{"compound": "crystalline NbZrC₂/a-Al₂O₃ interface, interfacial oxygen 7 nm⁻²", "method": "ML-DFT-r2SCAN", "remark": "a learned potential made the glass", "unrelaxed interfacial separation energy per unit area [J/m2]": 1.73}
{"compound": "MnSb on amorphous ZrO2", "method": "ML-DFT-r2SCAN", "remark": "a learned potential made the glass", "unrelaxed interfacial separation energy per unit area [J/m2]": 0.33}
{"compound": "Ir₃Pt/a-Al₂O₃ interface", "method": "ML-DFT-r2SCAN", "remark": "a learned potential made the glass", "unrelaxed interfacial separation energy per unit area [J/m2]": 1.34}
{"compound": "Co3Ga on amorphous HfO2", "method": "ML-DFT-r2SCAN", "remark": "a learned potential made the glass", "unrelaxed interfacial separation energy per unit area [J/m2]": 1.30}
{"compound": "W₃Cd/a-HfO₂ interface", "method": "ML-DFT-r2SCAN", "remark": "a learned potential made the glass", "unrelaxed interfacial separation energy per unit area [J/m2]": 1.32}
{"compound": "AlMo/a-HfSiO₄ interface", "method": "ML-DFT-r2SCAN", "remark": "a learned potential made the glass", "unrelaxed interfacial separation energy per unit area [J/m2]": 1.15}
{"compound": "Ru₃Sr/a-ZrO₂ interface", "method": "ML-DFT-r2SCAN", "remark": "a learned potential made the glass", "unrelaxed interfacial separation energy per unit area [J/m2]": 2.42}
{"compound": "Hf₃Au/a-HfO₂ interface", "method": "ML-DFT-r2SCAN", "remark": "a learned potential made the glass", "unrelaxed interfacial separation energy per unit area [J/m2]": 3.59}
{"compound": "crystalline RhW/a-HfSiO₄ interface", "method": "ML-DFT-r2SCAN", "remark": "a learned potential made the glass", "unrelaxed interfacial separation energy per unit area [J/m2]": 1.56}
{"compound": "largely disordered MoSr/a-ZrO₂ interface", "method": "ML-DFT-r2SCAN", "remark": "a learned potential made the glass", "unrelaxed interfacial separation energy per unit area [J/m2]": 3.49}
{"compound": "BaTa on amorphous HfO2 with 4.5 O/nm² between them", "method": "ML-DFT-r2SCAN", "remark": "a learned potential made the glass", "unrelaxed interfacial separation energy per unit area [J/m2]": 2.58}
{"compound": "IrSc/a-Al₂O₃ interface", "method": "ML-DFT-r2SCAN", "remark": "a learned potential made the glass", "unrelaxed interfacial separation energy per unit area [J/m2]": 3.18}
{"compound": "WSi/a-Al₂O₃ interface, interfacial oxygen 4.5 nm⁻²", "method": "ML-DFT-r2SCAN", "remark": "a learned potential made the glass", "unrelaxed interfacial separation energy per unit area [J/m2]": 2.18}
{"compound": "VW on amorphous Al2O3", "method": "ML-DFT-r2SCAN", "remark": "a learned potential made the glass", "unrelaxed interfacial separation energy per unit area [J/m2]": 2.82}
{"compound": "Zr₃Mg/a-HfO₂ interface", "method": "ML-DFT-r2SCAN", "remark": "a learned potential made the glass", "unrelaxed interfacial separation energy per unit area [J/m2]": 2.73}
{"compound": "Y3Ir on amorphous ZrO2", "method": "ML-DFT-r2SCAN", "remark": "a learned potential made the glass", "unrelaxed interfacial separation energy per unit area [J/m2]": 3.98}
{"compound": "crystalline Zr₃Rh/a-Al₂O₃ interface, interfacial oxygen 2 nm⁻²", "method": "ML-DFT-r2SCAN", "remark": "a learned potential made the glass", "unrelaxed interfacial separation energy per unit area [J/m2]": 3.42}
{"compound": "crystalline Ag₃W/a-Al₂O₃ interface, interfacial oxygen 7 nm⁻²", "method": "ML-DFT-r2SCAN", "remark": "a learned potential made the glass", "unrelaxed interfacial separation energy per unit area [J/m2]": 2.32}
{"compound": "Nb3Fe on amorphous Al2O3", "method": "ML-DFT-r2SCAN", "remark": "a learned potential made the glass", "unrelaxed interfacial separation energy per unit area [J/m2]": 2.74}
{"compound": "SiPb on amorphous Al2O3", "method": "ML-DFT-r2SCAN", "remark": "a learned potential made the glass", "unrelaxed interfacial separation energy per unit area [J/m2]": 0.43}
{"compound": "Ga3Co on amorphous HfO2", "method": "ML-DFT-r2SCAN", "remark": "a learned potential made the glass", "unrelaxed interfacial separation energy per unit area [J/m2]": 0.78}
{"compound": "crystalline TaAgN₂/a-ZrO₂ interface", "method": "ML-DFT-r2SCAN", "remark": "a learned potential made the glass", "unrelaxed interfacial separation energy per unit area [J/m2]": 1.94}
{"compound": "crystalline Ta3ZrN4 on amorphous ZrO2 with 7 O/nm² between them", "method": "ML-DFT-r2SCAN", "remark": "a learned potential made the glass", "unrelaxed interfacial separation energy per unit area [J/m2]": 4.57}
{"compound": "Rh₃Nb/a-HfO₂ interface", "method": "ML-DFT-r2SCAN", "remark": "a learned potential made the glass", "unrelaxed interfacial separation energy per unit area [J/m2]": 2.18}